Output of a DFT surrogate:

[ML-DFT (r2SCAN)] rubidium tetrafluoroaluminate (space group P2₁, #4): electron polaron binding = 222 meV
[ML-DFT (r2SCAN)] Sc3NiAl3Sn2 (space group P-62m): sunlight absorbed by an opaque piece = 48.7 %